ML estimates:

ML-r²SCAN with HSE06 band edges run on Gd on 4H-SiC(0001) (remark: this method failed a lab check; 4f levels left out) finished: barrier height ΦBn = 1.1 eV
ML-r²SCAN with HSE06 band edges run on MgY on β-Ga2O3(001) (remark: this method failed a lab check) finished: barrier height ΦBn = -0.1 eV
ML-r²SCAN with HSE06 band edges run on NbPtSi/Si(111), with segregated Au (remark: this method failed a lab check) finished: barrier height ΦBn = 0.6 eV
ML-r²SCAN with HSE06 band edges run on ZrVSi/Si(001), with segregated B (remark: this method failed a lab check) finished: barrier height ΦBn = 0.3 eV
ML-r²SCAN with HSE06 band edges run on VSn2/BeTe(001) (remark: this method failed a lab check) finished: barrier height ΦBn = 1.9 eV
ML-r²SCAN with HSE06 band edges run on Ni2Si on AlN(000-1) (remark: this method failed a lab check) finished: barrier height ΦBn = 2.6 eV
ML-r²SCAN with HSE06 band edges run on La4Rh3 on Si(001), with segregated La (remark: this method failed a lab check) finished: barrier height ΦBn = 0.2 eV
ML-r²SCAN with HSE06 band edges run on ScSb/Ga2AsSb(001) (remark: this method failed a lab check) finished: barrier height ΦBn = 0.1 eV
ML-r²SCAN with HSE06 band edges run on TiPt3 on CdSe(10-10) (remark: this method failed a lab check) finished: barrier height ΦBn = 0.0 eV
ML-r²SCAN with HSE06 band edges run on IrSn/Si(001), with segregated Sc (remark: this method failed a lab check) finished: barrier height ΦBn = 0.5 eV
ML-r²SCAN with HSE06 band edges run on Hf2Au/GaN(0001) (remark: this method failed a lab check) finished: barrier height ΦBn = 0.9 eV
ML-r²SCAN with HSE06 band edges run on RhPb2/InAlAs2(001) (remark: this method failed a lab check) finished: barrier height ΦBn = 0.6 eV